These calculated values have been blurred a little, so none is exact

* alpha-Al2O3 (space group R-3c, no. 167), Mg–Ge complex (MgAl–GeAl): approximate hybrid DFT (HSE06) (+1/0) donor level above the valence band -0.06 eV
* monoclinic HfO2 (space group P21/c, no. 14), Al replacing Hf (AlHf): approximate hybrid DFT (HSE06) (remark: the host may rearrange around Al_Hf(+1)) (+1/0) donor level above the valence band 0.35 eV
* rutile GeO2, Si–Ga complex (SiGe–GaGe): approximate hybrid DFT (HSE06) pair binding energy for E_F at midgap (positive means attraction) -0.14 eV
* cubic Sc2O3 (space group Ia-3, no. 206), Si–Si complex (SiSc–SiSc): approximate hybrid DFT (HSE06) (+2/0) transition level below the conduction band 0.84 eV